Task: estimate the ML-r2SCAN shifted to the HSE06 gap result for MnBeB14 [Imma].
Answer: estimated onset above band gap 0.277 eV

Task: estimate the ML-r²SCAN result for Na2 Rb1 [P6_3/mmc].
Answer: wavelength (dip in reflectance) 491 nm